compound  space group  case  functional  remark  result
interface of PbZr0.5Sn0.5O3 with SrHfO3, pseudomorphic on SrSn0.75Ti0.25O3(001)  -  -  an ML model of a dielectric-dependent hybrid + SOC  this method failed a lab check  valence band step from SrHfO3 to PbZr0.5Sn0.5O3 1.05 eV
Th2Sc18Nb5N22  Pmmn  -  ML-DFT (r2SCAN)  -  ΔEf -1.93 eV/atom
(1 0 1)-oriented Li4ZnAgSb2 surface  #115  -  ML-r2SCAN+rVV10  -  specific surface energy 0.65 J/m2
(1 2 0)-oriented LaAsTe3 surface  #33  -  ML-DFT (r2SCAN)  -  specific surface energy 0.30 J/m2
Cu23P6  I4/mcm  (411) surface  ML-RPBE  -  RPBE Ead(OH) -0.12 eV
Ir(111) on BaWO4(001) (scheelite structure)  -  -  ML-r2SCAN+rVV10 with HSE06 band edges  -  electron injection barrier 2.54 eV
BaSrZrAg4SnS8  #14  -  ML-hybrid DFT (HSE06)  -  high-frequency dielectric constant ε∞ 6.36
RbH4Cl  #7  -  ML-optB86b-vdW  -  estimated band gap 5.14 eV
Si2N2O(010) deposited on SnTe(111)  -  -  ML-r2SCAN+rVV10  this method failed a lab check  work of separation 1.06 J/m2
Gd2Mg2O5  P21/m  -  ML-hybrid DFT (HSE06)  -  high-frequency dielectric constant ε∞ 3.57
Cu2InGaTe4  I-4  at 300 K  ML-r2SCAN+rVV10  -  kL (no isotope scattering) 8.6 W m-1 K-1
SrTiO3/Ba0.5Sr0.5Zr0.5Ge0.5O3 on YScO3(001)  -  -  an ML model of a dielectric-dependent hybrid + SOC  this method failed a lab check  valence band step from Ba0.5Sr0.5Zr0.5Ge0.5O3 to SrTiO3 0.69 eV
amorphous Ni48Ti27Ta15Zr10 oxide  -  -  ML-DFT (r2SCAN)  a learned potential made the glass  static dielectric constant ε0 19.7
TiIr3 on SiGe(001)  -  -  ML-DFT (r2SCAN)  -  interfacial energy per unit area (γ_int) 0.20 J/m2
amorphous Fe0.84Co0.09W0.07  -  -  ML-DFT (r2SCAN)  a learned potential made the glass; the modulus is about 15% above a fully relaxed glass's  elastic modulus (E) 157 GPa
Mg15Au  P6/mmm  -  ML-DFT (r2SCAN)  -  rigidity modulus 23.9 GPa
CaH2P4O12  P21/c  -  ML-DFT (r2SCAN)  -  rigidity modulus 21.7 GPa
Pb4Se3SO4  #109  -  ML-hybrid DFT (HSE06)  -  estimated band gap 1.25 eV
Bi6O8Se  P4/mmm  Gd incorporated on the Se sublattice  ML-r2SCAN with HSE06 band edges  further charges may be stable; 4f levels left out  E(0/1-) - E_VBM 1.54 eV
monolayer GaS on PdBi2  -  -  ML-r2SCAN+rVV10  -  unrelaxed work of adhesion 0.25 J/m2
Ca3LaPt8  #160  -  ML-DFT (r2SCAN)  -  bulk resistivity at room temperature 32.1 μΩ cm
Ga3O3(PO4)  #160  point defect F_O  ML-r2SCAN with HSE06 band edges  further charges may be stable  E(1+/0) - E_VBM 5.11 eV
AgCd2GaS4  Pmn21  -  ML-DFT (r2SCAN)  -  static dielectric constant 9.0
ScAuBi  P63mc  -  ML-r2SCAN, quasi-harmonic to first order  -  r2SCAN-calculated average linear thermal expansivity at room temperature 15.7 10⁻⁶/K
AgGa(SeO4)2  P-3  O vacancy  ML-DD-RSH-CAM  further charges may be stable  E(1+/0) - E_VBM 2.35 eV
C15H9Br3N2O4Se  #2  -  ML-r2SCAN+rVV10  -  hole effective mass 6.3 m₀
Na2CaTa2O7  I4/mmm  (001) surface  ML-r2SCAN+rVV10  -  specific surface energy 0.75 J/m2
CuRhSe2  #122  interstitial Cu diffusion, path: the easiest  ML-r2SCAN on a learned potential's paths  -  E_mig 0.12 eV
(1 0 -1)-oriented Y6Se2S3 surface  #12  -  ML-RPBE  -  energy of carbon adsorption with the revised Perdew–Burke–Ernzerhof (RPBE) functional 1.33 eV
BaPt2S4N10  #12  -  ML-hybrid DFT (HSE06)  -  estimated band gap 2.16 eV
Mg5ZnO6  #12  point defect Li_Zn  ML-DD-RSH-CAM  further charges may be stable  E(1+/0) - E_VBM 0.88 eV
Pa-3 SrN2O6(110) on F-43m GaAs(110)  -  -  ML-r2SCAN+rVV10  this method failed a lab check  work of separation 0.29 J/m2